# Properties predicted by machine learning (not calculations)

| Compound | Theory | Remark | Result |
|---|---|---|---|
| AgAlTe₂(110)/monoclinic Ga₂O₃(100) stack | ML-r²SCAN+rVV10 with HSE06 band edges | - | VBM of AgAlTe₂ relative to Ga₂O₃ 3.14 eV |
| RuAs₂(101)/CdZnTe₂(001) [zincblende (100)] stack | ML-r²SCAN+rVV10 with HSE06 band edges | - | VBM of RuAs₂ relative to CdZnTe₂ 0.35 eV |
| BaTiF₆(011̄2)/Te(101̄0) stack | ML-r²SCAN+rVV10 with HSE06 band edges | - | VBM of BaTiF₆ relative to Te -5.58 eV |
| Rb₂CaH₄(001)/ScAlN₂(010) [wurtzite (10-10)] stack | ML-r²SCAN+rVV10 with HSE06 band edges | - | VBM of Rb₂CaH₄ relative to ScAlN₂ -1.55 eV |
| CaZnF₄(112)/ZrMo₂O₈(201̄) stack | ML-r²SCAN+rVV10 with HSE06 band edges | - | VBM of CaZnF₄ relative to ZrMo₂O₈ -1.60 eV |
| KPrO₂(101̄4)/hexagonal Si₃N₄(101̄0) stack, coincidence cell 2 | ML-r²SCAN+rVV10 with HSE06 band edges | 4f levels left out | VBM of KPrO₂ relative to Si₃N₄ -0.95 eV |
| SiGe(110)/BaO(100) stack, coincidence cell 2 | ML-r²SCAN+rVV10 with HSE06 band edges | - | VBM of SiGe relative to BaO 1.53 eV |
| Pnma Ca2SiO4(100) on R-3 CaSnF6(01-12) | ML-r²SCAN+rVV10 with HSE06 band edges | - | VBM of Ca₂SiO₄ relative to CaSnF₆ 3.94 eV |
| F-43m ZnS(100) on Pnma Ca3AsN(001), fit 2 | ML-r²SCAN+rVV10 with HSE06 band edges | - | VBM of ZnS relative to Ca₃AsN -1.74 eV |
| WO₃(001)/La₂Zr₂O₇(110) stack | ML-r²SCAN+rVV10 with HSE06 band edges | - | VBM of WO₃ relative to La₂Zr₂O₇ -1.18 eV |
| Hg₂GeSe₄(001)/tetragonal BaTiO₃(110) stack, coincidence cell 2 | ML-r²SCAN+rVV10 with HSE06 band edges | - | VBM of Hg₂GeSe₄ relative to BaTiO₃ 1.48 eV |
| CaCN₂(011̄2)/LiC(011) stack | ML-r²SCAN+rVV10 with HSE06 band edges | - | VBM of CaCN₂ relative to LiC 0.97 eV |
| CaF₂(111)/Bi₂Te₂S(0001) stack | ML-r²SCAN+rVV10 with HSE06 band edges | - | VBM of CaF₂ relative to Bi₂Te₂S -4.31 eV |
| NaYS₂(101̄4)/GeS(001) stack | ML-r²SCAN+rVV10 with HSE06 band edges | - | VBM of NaYS₂ relative to GeS -1.23 eV |
| AgGaS₂(101)/ZnO(112̄0) stack | ML-r²SCAN+rVV10 with HSE06 band edges | - | VBM of AgGaS₂ relative to ZnO 1.10 eV |
| cubic GeTe(110)/LaOF(001) stack | ML-r²SCAN+rVV10 with HSE06 band edges | - | VBM of GeTe relative to LaOF 3.20 eV |
| LiZnP(110)/Gd₃BiO₃(100) stack | ML-r²SCAN+rVV10 with HSE06 band edges | 4f levels left out | VBM of LiZnP relative to Gd₃BiO₃ -1.51 eV |
| B₆As(101̄1)/CuBSe₂(101) stack | ML-r²SCAN+rVV10 with HSE06 band edges | - | VBM of B₆As relative to CuBSe₂ -1.17 eV |
| In₂Si₂O₇(110)/TlBr(110) stack | ML-r²SCAN+rVV10 with HSE06 band edges | - | VBM of In₂Si₂O₇ relative to TlBr -2.15 eV |
| MgH₂(110)/BAsO₄(100) stack | ML-r²SCAN+rVV10 with HSE06 band edges | - | VBM of MgH₂ relative to BAsO₄ 2.96 eV |
| BeSe(110)/SiGe(110) stack | ML-r²SCAN+rVV10 with HSE06 band edges | - | VBM of BeSe relative to SiGe -1.72 eV |
| GaP(111)B/LaOS(201) stack | ML-r²SCAN+rVV10 with HSE06 band edges | - | VBM of GaP relative to LaOS 0.25 eV |
| Pbcn MgNb2O6(100) on I-42m Cu2HgSiTe4(103) | ML-r²SCAN+rVV10 with HSE06 band edges | - | VBM of MgNb₂O₆ relative to Cu₂HgSiTe₄ -2.97 eV |
| TiO₂(101) [I4₁/amd]/OsP₂(010) stack, coincidence cell 2 | ML-r²SCAN+rVV10 with HSE06 band edges | - | VBM of TiO₂ relative to OsP₂ -2.27 eV |
| Fm-3m ScN(100) on Pnma SrCO3(101) | ML-r²SCAN+rVV10 with HSE06 band edges | - | VBM of ScN relative to SrCO₃ 3.52 eV |
| Fm-3m KF(100) on P4/nmm LaOBr(001), fit 2 | ML-r²SCAN+rVV10 with HSE06 band edges | - | VBM of KF relative to LaOBr -0.10 eV |
| ZnSiN₂(100)/cubic BN(100) stack, coincidence cell 2 | ML-r²SCAN+rVV10 with HSE06 band edges | - | VBM of ZnSiN₂ relative to BN -0.67 eV |
| P63/mmc WS2(0001) on P-6m2 InSe(0001) | ML-r²SCAN+rVV10 with HSE06 band edges | - | VBM of WS₂ relative to InSe 0.19 eV |
| Fm-3m K2Te(111) on P63mc AlN(10-10) | ML-r²SCAN+rVV10 with HSE06 band edges | - | VBM of K₂Te relative to AlN 1.04 eV |
| I-43m Ca4Al6O13(100) on R3m MoS2(0001) | ML-r²SCAN+rVV10 with HSE06 band edges | - | VBM of Ca₄Al₆O₁₃ relative to MoS₂ -0.83 eV |
| PbO(100)/trigonal GeO₂(101̄0) stack | ML-r²SCAN+rVV10 with HSE06 band edges | - | VBM of PbO relative to GeO₂ 2.79 eV |
| K₂Se₃(110)/Si(111) stack | ML-r²SCAN+rVV10 with HSE06 band edges | - | VBM of K₂Se₃ relative to Si -0.50 eV |